compound, symmetry, theory, result
Ba3In9Co2Cu, P-1, ML-DFT-r2SCAN, plasma frequency 1.99 eV
Ta5Nb4In2, C2/m, ML-DFT-r2SCAN, plasma frequency 3.14 eV
MoRuNiIn, F-43m, ML-DFT-r2SCAN, plasma frequency 3.26 eV
LaAu2Fe5, Immm, ML-DFT-r2SCAN, plasma frequency 3.95 eV
La6AsTe3S2, C2/m, ML-r2SCAN+rVV10, plasma frequency 2.80 eV
Sc2Te3, P2/m, ML-r2SCAN+rVV10, plasma frequency 0.93 eV
Ca2AgNi3Ga4, P-4m2, ML-DFT-r2SCAN, plasma frequency 4.85 eV
Ru2TaSi, Fm-3m, ML-DFT-r2SCAN, plasma frequency 3.58 eV
PtSnP, F-43m, ML-DFT-r2SCAN, plasma frequency 5.90 eV
Be2Re6Ge3, P-62m, ML-DFT-r2SCAN, plasma frequency 3.10 eV
ZrCa6Bi6, P6/mmm, ML-DFT-r2SCAN, plasma frequency 2.34 eV
PtSb2Te5, P-3m1, ML-r2SCAN+rVV10, plasma frequency 3.11 eV
MgAlB4, Cmmm, ML-DFT-r2SCAN, plasma frequency 5.64 eV
Ti3B6Ir9Ru2, Amm2, "ML-r2SCAN, from the Fermi surface", mean plasma frequency 3.20 eV
CaMg8Zn4, I4/mmm, ML-DFT-r2SCAN, plasma frequency 5.37 eV
U2Co2Al, P4/mbm, ML-DFT-r2SCAN, plasma frequency 2.48 eV